Machine-learning estimates, not calculations

At the ML-predicted r2SCAN+rVV10 level, a film of Ga4GeO8(001) on PbZrO3(001) shows an interfacial work of separation of 1.77 J m⁻².